Learned estimates of DFT results for known or invented materials.

an ML model of a learned potential run on amorphous Se-As-Sb (27 at.% As and 12 at.% Sb, balance Se) finished: mass per unit volume = 4.5 g/cm3